Estimates, from a fitted model

# ML-estimated elastic constant C13 [GPa]; ML-estimated modulus of rigidity [GPa]; ML-estimated volume per atom [Å³]; ML-estimated characteristic Debye temperature [K]
NaHoFeS3 | 32.4, 23.7, 21.3, 270
Tb0.8Ce0.2 | 23.0, 19.1, 32.2, 150
MgBi2 | 32.8, 12.9, 29.8, 140
Be2SnS4 | 39.6, 31.2, 18.65, 370
Ni0.94Mn0.06O2H2 | 25.6, 37.9, 7.79, 490
YbVS4 | 24.9, 22.0, 21.2, 250
KIF | 11.3, 8.7, 27.7, 160
Al2Hg3F9 | 36.2, 25.6, 13.93, 250
CoCl3 (cobalt trichloride) | 13.5, 13.6, 21.5, 230
DyRu2As2 | 97, 63, 17.02, 300
CsAlSe2 | 11.0, 7.0, 33.7, 140
ErAsS4 | 33.8, 19.8, 23.1, 250
Co2Pd3SiS6O25 | 33.7, 24.8, 12.82, 350
Ca2PbPt2 | 63, 29.9, 22.9, 200